Machine-learning estimates, not calculations

crystal  space group  case  theory  result
baddeleyite-type HfO2  -  interstitial Mn next to a N_i interstitial  ML-predicted HSE06  binding energy (positive if they attract) (between neutral defects) 2.21 eV
wurtzite GaN  -  lithium substituting for gallium paired with a carbon atom at an interstitial site  ML-predicted HSE06  pair binding energy for a Fermi level at the conduction band's bottom 0.89 eV
beta-Ga2O3  C2/m  Ca substituting for Ga next to Lu in place of one Ga atom  ML-predicted HSE06  energy lowering upon pairing, Ca_Ga(0) + Lu_Ga(0) → Ca_Ga–Lu_Ga(0) 0.09 eV
zinc-blende SiGe  F-43m  O on Ge's site next to interstitial Cu, an ordered alloy  ML-estimated HSE06  binding energy in the neutral charge state 1.47 eV
wurtzite ZnO  P63mc  S on O's site next to interstitial C  estimated HSE06  binding energy, neutral complex from neutral partners 0.01 eV
wurtzite AlN  P63mc  As at a site normally held by N in the first coordination shell of Sb substituting for Al  surrogate HSE06  binding energy (attraction positive) for As_N(0) + Sb_Al(-2) → As_N–Sb_Al(-2) 0.93 eV
4H-SiC  -  Mn interstitial next to one F atom in place of a host C atom  ML-HSE06  charge-neutral pair binding energy 2.58 eV
bulk 2H-WS2  -  interstitial Cu atom adjacent to a single Mo atom replacing W  ML-estimated HSE06  binding energy (positive if they attract) (Mo_W(0) + Cu_i(-1) → Mo_W–Cu_i(-1)) 0.01 eV